Estimates only: a machine-learned model predicted what each named method would give, and no value below is a calculation or measurement. Some random noise has been added.

Density functional theory with ML-estimated HSE06 puts the interstitial trapping energy for a single GaV defect in silicon with the Nb interstitial attached (remark: all defects neutral) at 2.7 eV.
For the pair binding energy for a complex of the B_Ge substitutional defect and F substituting for Ge at nearest-neighbour separation in SiGe (remark: all defects neutral), the ML-estimated HSE06 value is about 1.0 eV.
Result for VB(101) (CrB structure) covered first with H at 3/4 monolayer coverage and then with Au(111) (remark: this method has passed no lab check, and failed one on pairs that react), ML-estimated r2SCAN+rVV10 level, work of separation (relaxed, with the impurity staying on whichever surface gives the lower energy): 1.4 J/m2.
Evaluating the binding energy (energy released when two neutral defects form a neutral pair) for the nearest-neighbour configuration of an added B atom on top of the layer and substitutional Pd on the Mo site in monolayer MoS2 with ML-estimated HSE06 gives 3.5 eV.
Note on the CaSi (CrB type)/SiGe(001) heterointerface hosting one Cl atom in an interstitial position (remark: an idealized interface): solute segregation energy (energy with the dopant at its preferred interface site less that with it in the semiconductor) with ML-estimated r2SCAN is about -4.1 eV.
Going by ML-estimated r2SCAN, the segregation energy for an extra Ni atom between lattice sites at the SiGe(001) face beneath a layer of ScSi (remark: an idealized interface) should be about -1.5 eV.
The ML-estimated HSE06 neutral binding energy (referenced to the two isolated neutral defects, positive if pairing is favoured) for one N atom in an interstitial position and Ni occupying one Mg site side by side in MgO (Fm-3m) is about 4.76 eV.
Note that the ML-estimated HSE06 neutral binding energy (referenced to the two isolated neutral defects, positive if pairing is favoured) for anatase TiO2 containing one Co atom in an interstitial position and In occupying one Ti site as nearest neighbours is 3.2 eV.
The ML-estimated r2SCAN+rVV10 data give the relaxed work of separation (cost per unit area of detaching the film, with the impurity on the more favourable face) for TiAl(101)/CrB-type TaB(111) with 1.0e15 O atoms per square centimetre between film and substrate (remark: this method has passed no lab check, and failed one on pairs that react) as 1.58 J/m².
